These calculated values have been blurred a little, so none is exact

CaF2 [Fm-3m], Cr atom at an interstitial site carrying total charge +3, fluorite-type, unpaired electrons: 3 / approximate HSE06 / activation energy for migration (in all three dimensions): 1.7 eV
InGaAs2, -1 state of the F interstitial, ordered zinc-blende / approximate r2SCAN (remark: The lowest form's or the saddle's largest moves, in the smaller cell and then in HSE06, add up to over 0.8 Å, so HSE06's value is less sure) / activation energy for migration (within the (0 0 1) plane): 1.1 eV
BAs, Al on interstitial sites with charge +3, zinc-blende / approximate r2SCAN / diffusion barrier (in all three dimensions): 2 eV
Y2O3, Fe on the Y site paired with a Y vacancy in charge state -3, bixbyite, unpaired electrons: 5 / approximate HSE06 / kinetic barrier to long-range diffusion (in all three dimensions): 2.41 eV
AlAs [F-43m], vacancy-mediated Sb diffusion, zinc-blende, on As's site, paired with a vacancy of As, charge +1 / approximate r2SCAN (remark: The lowest form's or the saddle's largest moves, in the smaller cell and then in HSE06, add up to over 0.8 Å, so HSE06's value is less sure) / kinetic barrier to long-range diffusion (in all three dimensions): 3.15 eV
rutile TiO2, -6 state of vacancy-assisted Sr on Ti sites (with V_Ti) / approximate r2SCAN (remark: The guest and the vacancy have formal charges of one sign, so they may repel, and be kept together only by the definition) / kinetic barrier to long-range diffusion (in all three dimensions): 1.75 eV
InP [F-43m], +4 state of Ti(i), zinc-blende / approximate r2SCAN / hopping barrier for long-range diffusion (in all three dimensions): 2.15 eV
Ge [Fd-3m], tungsten migration by the interstitial mechanism, diamond-cubic, charge 0 / approximate r2SCAN (remark: At the highest saddle the closed shell isn't the lowest electronic state; If the spin changes on the way, to 2 unpaired electrons, the barrier in r2SCAN in the smaller cell could be as low as 0.76 eV; If the spin changes on the way, to 4 unpaired electrons, the barrier in r2SCAN in the smaller cell could be as low as 0.84 eV) / hopping barrier for long-range diffusion (in all three dimensions): 0.97 eV
zinc-blende ZnTe, 0 state of Pd_i / approximate r2SCAN / migration enthalpy (in all three dimensions): 0.26 eV
GeO2 [P3121], Fe_i, q = +3, α-quartz, unpaired electrons: 5 / approximate HSE06 / hopping barrier for long-range diffusion (along [0 0 1]): 0.07 eV
Co [P63/mmc], H migration by the interstitial mechanism, hcp / approximate r2SCAN / migration barrier (in all three dimensions): 0.06 eV
WSe2 [P63/mmc], interstitial P atoms in charge state +1, bulk 2H / approximate r2SCAN (remark: r2SCAN's barrier changed by +0.12 eV from the smaller supercell to the larger, so it may not be converged in the cell's size; At the lowest form or the saddle a carrier is only weakly bound, and spreads over much of the supercell) / migration barrier (within the (0 0 1) plane): 1.37 eV